Values estimated by a neural network.

ML-r2SCAN+U run on BaVO(PO4) (C2/c) finished: logarithmic volume derivative of the magnetic moment = 0.1
ML-r²SCAN run on LaCoPt (Imma, #74) finished: logarithmic volume derivative of the magnetic moment = 1.1
ML-r²SCAN run on Mg2Fe3Co (R-3m) finished: logarithmic volume derivative of the magnetic moment = 0.6
ML-r²SCAN run on PrEuCuS3 (Pnma, #62) (remark: 4f moments left out) finished: logarithmic volume derivative of the magnetic moment = 0.0
ML-r²SCAN run on La2PdCu (Amm2, #38) finished: logarithmic volume derivative of the magnetic moment = 1.7
ML-r²SCAN run on Sr4Mg5Mn6Bi4O7 (I4/mmm, #139) finished: logarithmic volume derivative of the magnetic moment = 0.3
ML-r2SCAN+rVV10 run on NiP2Se4 (C2/m, #12) finished: logarithmic volume derivative of the magnetic moment = 0.2
ML-r²SCAN run on CeY3Se6 (P2_1/m, #11) finished: logarithmic volume derivative of the magnetic moment = 0.1
ML-r²SCAN run on LaIr2GaSn (P4/nmm, #129) finished: logarithmic volume derivative of the magnetic moment = 3.1
ML-r²SCAN run on Sr2Pb2GeCu3O8 (P4/mmm, #123) finished: logarithmic volume derivative of the magnetic moment = 0.2
ML-r2SCAN+U run on TaTiFe14Mo6O40 (P1, #1) finished: logarithmic volume derivative of the magnetic moment = 0.2
ML-r2SCAN+rVV10 run on MnMo6Cu6 (C2/m, #12) finished: logarithmic volume derivative of the magnetic moment = 1.0